material=Ga3 Gd1, property=ML-estimated Debye temperature, value=263 K

Actually the ML-estimated Debye temperature θ_D of AgGaPS6Tl3 is 163 K.

In LaAuSi3 the ML-estimated Debye temperature θ_D is 362 K at room temperature.

Ca0.1Sr0.9Pd3P is described by an ML-estimated Debye temperature of 230 kelvin.

Exercise 4. Use the fact that the ML-estimated Debye temperature of Ba4 In8 Ni3 O19 is 328 K.

At room temperature the ML-estimated Debye temperature of cubic As3 Ru1 [Im-3] is approximately 361 K.

In addition, the ML-estimated Debye characteristic temperature of Nb2In0.21Sn0.79C is 360 K.

The ML-estimated Debye temperature of rhombohedral Bi1 Mn3 Mo1 O6 (R-3c) is 293 K.